ML estimates for known or invented materials (not first-principles results):

- CaMn3Cu4As4O16 (Cc): ML-r2SCAN+U largest atomic moment 4 μB
- hexagonal ordered Ti2Sn0.5Ge0.5C (P-6m2): ML-r²SCAN resistivity times mean free path along worst axis 33 ×10⁻¹⁶ Ω m²
- monoclinic Am2Fe3Co3CuP6O28 (Cm): ML-r2SCAN+U resistivity times mean free path along best axis 181 ×10⁻¹⁶ Ω m²
- tetragonal Fe2PdGa (I4/mmm): ML-GGA-PBEsol volume 13 Å³ per atom
- Ti2CoCuPd6 (Pmma): ML-r²SCAN resistivity times mean free path along worst axis 36 ×10⁻¹⁶ Ω m²
- rhombohedral BiAsSe2S (R3m): ML-r2SCAN shifted to the HSE06 gap onset of direct absorption at 1 per μm 1.1 eV
- tetragonal GePAuS3 (I-42d): ML-r2SCAN+rVV10 and r2SCAN mean longitudinal polar phonon 27 meV
- trigonal Hf2Fe3Ni3Ge6 (P3m1): ML-r²SCAN largest atomic moment 2.6 μB
- tetragonal Co3In (I4/mmm): ML-r²SCAN interband ε2 (1.25 eV) 24
- tetragonal DyRh2Si2 (I4/mmm): ML-r²SCAN elastic constant (C44) 97 GPa
- orthorhombic Rb4CuBi2Au (Cmcm): ML-r2SCAN+rVV10 electron mass (along c) 0.3 m_e
- Tl2TeI4Cl2 (C2/m): ML-r2SCAN+rVV10 estimated least direct gap slope with log volume 1.7 eV
- P-copper tungsten sulfide: ML-r2SCAN+rVV10 hole mass (along c) 2.3 m_e
- tetragonal YPtSi3 (I4mm): ML-r²SCAN permittivity at 633 nm (ε2) 26
- rhombohedral Ti20Nb7AlIr7Ru (R-3m): ML-r²SCAN interband ε2 (1.25 eV) 38
- orthorhombic Ca2BiSbTe5 (Cmc2_1): ML-r2SCAN+rVV10 formation energy with spin-orbit coupling -0.8 eV/atom
- monoclinic Ca3Ta2V6CdO20 (Cm): ML-r²SCAN volume 12 Å³ per atom
- rhombohedral LaGa6CuBi3RuPt5 (R3): ML-r²SCAN Young's modulus 100 GPa
- orthorhombic Mg3Au2Cu9 (Immm): ML-r²SCAN resistivity times mean free path 11 ×10⁻¹⁶ Ω m²
- cubic Na2Se(111) with a rhombohedral MgTiO3(01-12) overlayer, fit 2: ML-r2SCAN+rVV10 shortest distance across 2.3 Å
- rhombohedral InMoN3 (R3m): ML-r²SCAN net moment 0.00 μB per atom
- triclinic C9H16ClCuNO8 (P-1): ML-r2SCAN+rVV10 shifted to the HSE06 gap refractive index at long wavelengths 1.6
- tetragonal Ru2GaSb (P4/mmm): ML-r²SCAN sunlight absorbed by an opaque piece 47 %
- rhombohedral Y2Pd3Sn (R-3m): ML-r²SCAN interband ε2 (2 eV) 15
- rhombohedral TmZnCo2Pd3 (R-3): ML-r²SCAN permittivity at 633 nm (ε2) 21
- MgRhZn2Ga (Cmcm): ML-r²SCAN resistivity times mean free path along best axis 12 ×10⁻¹⁶ Ω m²
- orthorhombic GaGe2S3 (Immm): ML-r²SCAN colour CIELAB (L*) 79
- Ca2Ta5Cu (I4/mmm): ML-r²SCAN elastic constant (C44) 31 GPa
- Nb2PS10 (P21212): ML-r2SCAN and r2SCAN+rVV10 reflectance below the gap 0.15
- tetragonal La2InCuAg (I4/m): ML-r²SCAN permittivity at 633 nm (ε2) 18
- orthorhombic Cd6SnO8 (Pban): ML-r²SCAN elastic constant (C12) 112 GPa
- orthorhombic AgSbZnSe4 (Imma): ML-r²SCAN interband ε2 (1.5 eV) 5.0